LiGeRhO4 (space group Imma) by ML-r²SCAN => shear modulus 74 GPa
Zr2S3 (space group No. 148), neutral V_S, S-rich by ML-r2SCAN+rVV10 => defect formation energy 4.33 eV
Hf5Sc4MnNi2Ge2 (space group I-4m2) by ML-r²SCAN => energy of formation -0.41 eV/atom
KTa0.5Sb0.5O3/BaSnO3 interface, (001) orientation, at the in-plane lattice constant of KNbO3 by an ML model of a dielectric-dependent hybrid+SOC (remark: this method failed a lab check) => hole barrier from the first layer into the second 0.00 eV